Machine-learning estimates, not calculations

Q: What does surrogate r2SCAN+rVV10 give for Ti6O(10-10) on top of LuIr2(111)?
A: The work per unit area to separate the interface into two free surfaces is 5.5 J/m^2.

Q: What does surrogate r2SCAN+rVV10 give for Pnma GdScO3(100) on I-42d MgGeP2(001)?
A: The work per unit area to separate the interface into two free surfaces is 1.2 J/m^2.

Q: What does surrogate r2SCAN+rVV10 give for Fe(110) on top of PbCl2(001) (remark: this method failed a lab check: work of separation)?
A: The work per unit area to separate the interface into two free surfaces is 1.1 J/m^2.

Q: What does surrogate r2SCAN+rVV10 give for FeSi(100) on top of NaF(100)?
A: The work per unit area to separate the interface into two free surfaces is 0.7 J/m^2.

Task: estimate the surrogate r2SCAN+rVV10 result for Fm-3m Yb(110) on F-43m CuCl(110) (remark: this method failed a lab check: work of separation).
Answer: work per unit area to separate the interface into two free surfaces 2.2 J/m^2

Task: estimate the surrogate r2SCAN+rVV10 result for Fm-3m ScSe(100) on I4/mcm Ir3Si(101).
Answer: work per unit area to separate the interface into two free surfaces 2.9 J/m^2

Task: estimate the surrogate r2SCAN+rVV10 result for P63/mcm Hf5Si3(10-10) on I4/mmm TiAl3(001).
Answer: work per unit area to separate the interface into two free surfaces 3.9 J/m^2

Q: What does surrogate r2SCAN+rVV10 give for hexagonal Co(10-10) on top of Y2BiO2(101)?
A: The work per unit area to separate the interface into two free surfaces is 1.7 J/m^2.

Q: What does surrogate r2SCAN+rVV10 give for CuAu3(100) on top of Cd(10-11)?
A: The work per unit area to separate the interface into two free surfaces is 2.4 J/m^2.

Task: estimate the surrogate r2SCAN+rVV10 result for rhombohedral Al2O3(0001) on top of SmSI(0001).
Answer: work per unit area to separate the interface into two free surfaces 0.5 J/m^2

Q: What does surrogate r2SCAN+rVV10 give for the Cd(0001)/rock salt-structured VC(001) interface (remark: this method has passed no lab check, and failed one on pairs that react)?
A: The reversible work per unit area to separate the interface into two free surfaces is 1 J/m^2.

Q: What does surrogate r2SCAN+rVV10 give for the Ce(001)/SiO2(101) (α-cristobalite type) interface (remark: this method failed a lab check: a work of adhesion's change between two substrates)?
A: The reversible work per unit area to separate the interface into two free surfaces is 0.4 J/m^2.